Estimates, from a fitted model

For each compound: ML-estimated Debye temperature [K]; ML-estimated thermal conductivity [W/(m K)]; ML-estimated formation energy [eV/atom]; ML-estimated shear modulus [GPa]
LaPtTe5 | 176 10 -0.76 21.8
HoP2Rh2 | 352 20 -1.14 76
Fe0.8Mn0.2 | 439 28 0.01 81
SrFe2N2O | 410 5.1 -1.00 49.9
Sr2Cu0.85Na0.15O3 (No. 71) | 434 2.6 -2.40 59
Y0.9Sm0.1Co4B | 426 18 -0.31 71
AuCo | 249 45 0.10 53
La2MgRh0.95Cr0.05O6 (No. 14) | 423 3.2 -2.85 62
ScV | 328 24 0.00 34.1
Ca0.8La0.2FeAs2 | 302 1.7 -0.74 42.8
Hf7Mn3B8 | 499 19 -0.81 154
EuPt2S2 | 201 6.7 -1.08 30.4
Ba0.92Ru4Sb3.46Ga8.54 | 287 2.6 -0.41 54
TiSbPt | 261 4.5 -0.75 48.7
Cd2GeS4 | 236 1.8 -0.67 18.1
Nd2Zn4.8P0.2Pb | 261 10 -0.49 40.6
Sb12O29 | 497 15 -1.46 91
Ti3Al0.52Ga0.48 | 464 7.3 -0.30 59
SrZnPt | 212 44 -0.69 28.5
CaSnPt (No. 216) | 214 24 -0.91 26.5
Re7O3 | 394 27 -0.48 153
RbInTe2 | 141 0.9 -0.81 11.0
P4BiAgO12 | 369 1.4 -2.08 32.0
CdGa0.8Y3.2As4O | 287 1.7 -1.57 41.2